Estimated by a model fitted to DFT

Q: What does ML-r²SCAN+rVV10 give for the V₂AlC(0001)/hexagonal CuAlO₂(112̄0) interface (remark: this method failed a lab check: work of separation)?
A: The work of separation W_sep is 2.4 J m⁻².

Task: estimate the ML-r²SCAN+rVV10 result for the Ru(0001)/NbAu₂(101̄0) interface.
Answer: work of separation W_sep 5.4 J m⁻²